Se₀.₆₅Sb₀.₂Si₀.₁₅ glass by ML-r2SCAN+rVV10 (remark: a learned potential made the glass) => formation energy per atom -0.28 eV per atom